Estimates, from a fitted model

Columns: ML-estimated bulk modulus [GPa]; ML-estimated heat of formation [eV atom⁻¹]; ML-estimated thermal conductivity [W/(m K)]; ML-estimated volume per atom [Å³]; ML-estimated characteristic Debye temperature [K]
K$_6$TlOs$_3$Br$_{21}$ is 14, -1.05, 0.481, 32.2, 120
SB$_3$ is 140, -0.36, 42.5, 10.58, 938
Bi2S2Se is 43, -0.32, 1.02, 26.5, 191
Sr$_3$Si$_{19}$N$_{25}$ is 160, -1.28, 9.5, 11.60, 738
Ti$_2$MnB is 180, -0.56, 27.3, 12.29, 603
PtMnFeIn is 130, -0.31, 8.3, 15.37, 228
PbSb is 45, -0.10, 22.0, 30.7, 154
PrCoAs is 100, -0.94, 3.20, 19.83, 282